Crystal	Method	Remark	Result
RbSmO2(0001) (R-3m) on Tl2O(0001) (R-3m)	ML-r²SCAN+rVV10 with HSE06 band edges	4f levels left out	hole barrier from RbSmO2 into Tl2O 0.5 eV
Ge4As2Te7(0001) (R-3m) on BiGaO3(010) (Pcca)	ML-r²SCAN+rVV10 with HSE06 band edges	-	hole barrier from Ge4As2Te7 into BiGaO3 0.9 eV
ZrO2(110) (P2_1/c) on AlP(110) (F-43m)	ML-r²SCAN+rVV10 with HSE06 band edges	-	hole barrier from ZrO2 into AlP -2.8 eV
BP(110) (F-43m) on Ag2BaSnS4(010) (I222)	ML-r²SCAN+rVV10 with HSE06 band edges	-	hole barrier from BP into Ag2BaSnS4 -0.4 eV
I-4 Cu2ZnSnS4(100) on Fd-3m Si(110), fit 3	ML-r²SCAN+rVV10 with HSE06 band edges	-	hole barrier from Cu2ZnSnS4 into Si -0.3 eV
GaSb(110) (F-43m) on Cs2O(0001) (R-3m), fit 2	ML-r²SCAN+rVV10 with HSE06 band edges	-	hole barrier from GaSb into Cs2O 0.1 eV
P42/mnm MgF2(100) on I-42d CuGaSe2(110)	ML-r²SCAN+rVV10 with HSE06 band edges	-	hole barrier from MgF2 into CuGaSe2 -6.2 eV
BeF2(10-11) (P3_121) on YNiBi(110) (F-43m)	ML-r²SCAN+rVV10 with HSE06 band edges	-	hole barrier from BeF2 into YNiBi -7.2 eV
BaO2(001) (I4/mmm) on BaSrTi2O6(110) (I4mm) [perovskite (100)]	ML-r²SCAN+rVV10 with HSE06 band edges	-	hole barrier from BaO2 into BaSrTi2O6 0.6 eV
F-43m ZnTe(100) on F-43m GaP(100)	ML-r²SCAN+rVV10 with HSE06 band edges	-	hole barrier from ZnTe into GaP 0.3 eV
SrTiO3(100) (Pm-3m) on PdP2O6(210) (Pmna)	ML-r²SCAN+rVV10 with HSE06 band edges	-	hole barrier from SrTiO3 into PdP2O6 0.8 eV
TeO3(01-12) (R-3c) on GaAs(100) (F-43m)	ML-r²SCAN+rVV10 with HSE06 band edges	-	hole barrier from TeO3 into GaAs -2.7 eV
Pna21 MgGeN2(100) on Fm-3m ZrO2(111)	ML-r²SCAN+rVV10 with HSE06 band edges	-	hole barrier from MgGeN2 into ZrO2 1.3 eV
Rh2O3(100) (Pbcn) on SrTiO3(100) (Pm-3m), fit 2	ML-r²SCAN+rVV10 with HSE06 band edges	-	hole barrier from Rh2O3 into SrTiO3 1.0 eV
BaSb2O6(11-20) (P-31m) on InPS4(100) (I-4)	ML-r²SCAN+rVV10 with HSE06 band edges	-	hole barrier from BaSb2O6 into InPS4 -1.9 eV
Tb2O2Te(103) (I4/mmm) on HfO2(100) (P4_2/nmc)	ML-r²SCAN+rVV10 with HSE06 band edges	4f levels left out	hole barrier from Tb2O2Te into HfO2 3.3 eV
Na3As(0001) (P6_3/mmc) on MgSc2S4(110) (Fd-3m)	ML-r²SCAN+rVV10 with HSE06 band edges	-	hole barrier from Na3As into MgSc2S4 2.2 eV
Sb2Te3(0001) (R-3m) on SrZn2P2(0001) (P-3m1), fit 2	ML-r²SCAN+rVV10 with HSE06 band edges	-	hole barrier from Sb2Te3 into SrZn2P2 -0.2 eV
CaZnF4(101) (I4_1/a) on SrTiO3(110) (Pm-3m)	ML-r²SCAN+rVV10 with HSE06 band edges	-	hole barrier from CaZnF4 into SrTiO3 -2.9 eV
Cu2ZnSiS4(010) (Pmn2_1) on RbYS2(0001) (R-3m)	ML-r²SCAN+rVV10 with HSE06 band edges	-	hole barrier from Cu2ZnSiS4 into RbYS2 -2.3 eV
Fm-3m CsF(110) on Pbam Ca2SnO4(010)	ML-r²SCAN+rVV10 with HSE06 band edges	-	hole barrier from CsF into Ca2SnO4 -1.8 eV
BaMg2Bi2(0001) (P-3m1) on In2Ge2O7(110) (C2/m)	ML-r²SCAN+rVV10 with HSE06 band edges	-	hole barrier from BaMg2Bi2 into In2Ge2O7 4.2 eV
ThO2(111) (Fm-3m) on BaSiO3(001) (P2_12_12_1)	ML-r²SCAN+rVV10 with HSE06 band edges	-	hole barrier from ThO2 into BaSiO3 0.7 eV
I41/amd LuVO4(110) on P63/mmc MoTe2(0001)	ML-r²SCAN+rVV10 with HSE06 band edges	-	hole barrier from LuVO4 into MoTe2 -3.6 eV